Note: every value here is a machine-learned estimate of the named method's result; none was calculated or measured. Some random noise has been added.

What does ML-r2SCAN give for the segregation energy per dopant atom of the B interstitial where ScNiGa2 meets Si(001) (remark: an idealized interface)? -3.7 eV.
The ML-r2SCAN+rVV10 relaxed work of separation for a layer of Na(110) on a substrate of Si-ended CoSi(111) (FeSi structure) with Cl at a coverage of 1.10 ML sandwiched between them (remark: this method has passed no lab check, and failed one on pairs that react) is about 1.59 J/m².
For the H_i defect adjacent to Be occupying one Zn site in ZnTe, we find the ML-HSE06 complex binding energy (sum of the two neutral formation energies minus that of the neutral pair) to be about 0.5 eV.
Going by ML-HSE06, the pair dissociation energy (energy needed to split the neutral pair into isolated neutral defects) for Nb occupying one Cd site with a single Cd vacancy as its nearest neighbour in CdTe should be about 1.7 eV.
